Properties predicted by machine learning for known or invented materials:

Calculations on the (0001) face of BaCa<sub>2</sub>As<sub>2</sub> [P-3m1] with ML-r2SCAN+rVV10 yield an estimated gap at face of 1.66 eV. With ML-r2SCAN+U, we obtain for Cr<sub>2</sub>SmNbO<sub>8</sub> [Cmmm] an interband ε2 (1.25 eV) of 2.15. With ML-r²SCAN, we obtain for SrBi<sub>2</sub>O<sub>6</sub> [P-31m] a strongest infrared line of 413 cm-1. Calculations on TiNiRhGa [F-43m] with ML-r²SCAN yield a highest phonon frequency of 284 cm-1. Calculations on La<sub>8</sub>Mn<sub>2</sub>Sn [C2/m] with ML-r²SCAN yield a lowest plasma frequency of 1.58 eV. Calculations on the (211) face of Sc<sub>2</sub>WO<sub>6</sub> [P4<sub>2</sub>/mnm] with ML-r²SCAN yield a filled surface states above valence top of 0.282 eV. With ML-r2SCAN and r2SCAN+rVV10, we obtain for Na(NH<sub>3</sub>)<sub>2</sub>NH<sub>2</sub> [C222<sub>1</sub>] a refractive index of 1.555. With ML-r2SCAN+rVV10, we obtain for Na<sub>4</sub>Bi<sub>4</sub>Te<sub>3</sub>Se<sub>5</sub> [R3m] an elastic constant (C33) of 42 GPa.